Surrogate-model predictions

According to surrogate r2SCAN+rVV10, Cmc21 Sr2Nb2O7(010) on Fm-3m Rb2PtCl6(110) has a work of separation of 0.24 J/m².

At the surrogate r2SCAN+rVV10 level, Fm-3m Pd(110) on P63mc ZnS(10-10) (remark: this method failed a lab check: work of separation) shows a work of separation of 1.75 J/m².

At the surrogate r2SCAN+rVV10 level, F-43m CdSe(110) on Fddd Sc2S3(001) shows a work of separation of 0.49 J/m².

At the surrogate r2SCAN+rVV10 level, lead(001) on an Y-terminated yttrium diboride (11−21) substrate (remark: this method has passed no lab check, and failed one on pairs that react) shows a work of separation of 1.45 J/m².

At the surrogate r2SCAN+rVV10 level, tetragonal tantalum arsenide (103) on top of cubic nickel monoaluminide (110) shows a work of separation of 1.89 J/m².

At the surrogate r2SCAN+rVV10 level, cubic cobalt monosilicide (100) on top of rutile iridium oxide (110) shows a work of separation of 2.74 J/m².

At the surrogate r2SCAN+rVV10 level, tetragonal tantalum dioxide (110) on top of cubic TaIr3(100) shows a work of separation of 2.87 J/m².

At the surrogate r2SCAN+rVV10 level, Pm-3m YAg(100) on I4/mcm Ta5Si3(211) shows a work of separation of 3.12 J/m².